Estimates for ideal, clean interfaces

- hexagonal Lu(10-10)/cubic TbN(100): ML-predicted r2SCAN+rVV10 (remark: this method failed a lab check: work of separation) work of separation 2.5 J m⁻²
- Fd-3m HfMo2(100) on P63/mmc PtSb(10-10): ML-predicted r2SCAN+rVV10 work of separation 3.42 J m⁻²
- rhombohedral Sb(0001)/cubic ScRh$_3$(100): ML-predicted r2SCAN+rVV10 work of separation 2.78 J m⁻²
- tetragonal Sn(110)/hexagonal AlB$_2$(0001): ML-predicted r2SCAN+rVV10 work of separation 1.34 J m⁻²
- P63/m Nb3Se4(10-10) on I41md TaP(001): ML-predicted r2SCAN+rVV10 work of separation 2.87 J m⁻²
- In(101) on Si-ended V3Si(111) (A15 structure): ML-predicted r2SCAN+rVV10 (remark: this method has passed no lab check, and failed one on pairs that react) work of separation 2.2 J m⁻²
- cubic Rh(110)/cubic HoTl(110): ML-predicted r2SCAN+rVV10 work of separation 4.47 J m⁻²
- P-6m2 WC(11-20) on P42/ncm AuBr(001): ML-predicted r2SCAN+rVV10 (remark: this method failed a lab check: work of separation) work of separation 1.07 J m⁻²